# Output of a DFT surrogate for known or invented materials (not simulated directly)

With ML-r2SCAN+rVV10, we obtain for Al2O3-doped WO3 glass (18.3 mol% Al2O3) (remark: a learned potential made the glass) a ΔE_form of -2.4 eV/atom.
With ML-r2SCAN+rVV10, we obtain for monoclinic C22H14Br2F4N6Te2Zn (C2, #5) an electron band mass of 5 m₀.